Neural-network predictions for known or invented materials.

1. Al3AgSc2 (Fmmm): ML-r2SCAN reflectance (650 nm) 53.4 %
2. WMo2Te6 (P3m1): ML-r2SCAN shifted to the HSE06 gap with spin–orbit coupling refractive index at 589 nm (across c) 4.82
3. Cr2IrAu (Pmm2): ML-r2SCAN resistivity times mean free path along worst axis 31.5 ×10⁻¹⁶ Ω m²
4. PtV3Nb2 (P63/mmc): ML-r2SCAN interband ε2 (1.25 eV) 42.3